# Output of a DFT surrogate for known or invented materials

Crystal, Space group, System, Method, Remark, Result
Al₃Au on an amorphous Al₂O₃ substrate, -, -, ML-r²SCAN, a learned potential made the glass; this method failed a lab check, effective work function 3.65 eV
Zr8Sn5Sb, I-4, -, ML-r²SCAN, -, bulk modulus 107 GPa
YTiB4, P4/mmm, (101) surface, ML-r²SCAN, -, work function 3.70 eV
CuTe(001)/PbS(111) Schottky contact, -, -, ML-r2SCAN+rVV10 with HSE06 band edges, this method failed a lab check, electron barrier 0.66 eV
CoGa(110)/PbZrO₃(001) Schottky contact, -, -, ML-r2SCAN+rVV10 with HSE06 band edges, this method failed a lab check, electron barrier 1.27 eV
SrZn15S16, Pc, -, ML-r2SCAN+rVV10, -, bulk modulus 75 GPa
Hf₂Zr₉VCo₂₄, P1, -, ML-r²SCAN, -, formation energy -0.19 eV/atom
Sc10Co2W3Au14, I41/amd, -, ML-PBEsol+SOC, -, resistivity at 300 K 56 μΩ cm
TbGeBi, Cmcm, -, ML-r2SCAN+rVV10, 4f levels left out, predicted band gap 0.00 eV
film of RhTe₂ on diamond(111), -, -, ML-r2SCAN with HSE06 band edges, this method failed a lab check, electron barrier 4.02 eV
monoclinic MoO₂(101̄)/La₂SiO₅(101̄) Schottky contact, -, -, ML-r2SCAN+rVV10 with HSE06 band edges, this method failed a lab check, electron barrier 3.56 eV
"a-Ta–Hf–Si–La–O (11.9 at.% Ta, 8 at.% Hf, 7.4 at.% Si, 4.8 at.% La and 67.8 at.% O)", -, -, ML-r2SCAN with HSE06's shift, a learned potential made the glass; this method failed a lab check, predicted Tauc gap 5.10 eV